Surrogate-model predictions

## MnPd(001)/Al(100) stack
ML-r2SCAN+rVV10 results
interfacial work of separation: 4.68 J/m^2

## CoSi(001) covered by TiAl(101)
ML-r2SCAN+rVV10 results
remark: this method has passed no lab check, and failed one on pairs that react
interfacial work of separation: 3.74 J/m^2

## SrMg(100)/SrCl2(111) stack
ML-r2SCAN+rVV10 results
remark: this method failed a lab check: work of separation
interfacial work of separation: 0.32 J/m^2

## LaB6(111)/Ge2ON2(100) stack
ML-r2SCAN+rVV10 results
remark: this method failed a lab check: work of separation
interfacial work of separation: 2.25 J/m^2

## PdS2(001)/BaO2(001) stack
ML-r2SCAN+rVV10 results
interfacial work of separation: 0.48 J/m^2

## Mg(10-10)/YNiBi(110) stack
ML-r2SCAN+rVV10 results
remark: this method failed a lab check: work of separation
interfacial work of separation: 1.38 J/m^2

## β-Co(100)/LaOF(101) stack
ML-r2SCAN+rVV10 results
remark: this method failed a lab check: work of separation
interfacial work of separation: 1 J/m^2

## Pd7Se4(110)/KCuO2(010) stack
ML-r2SCAN+rVV10 results
remark: this method failed a lab check: work of separation
interfacial work of separation: 0.62 J/m^2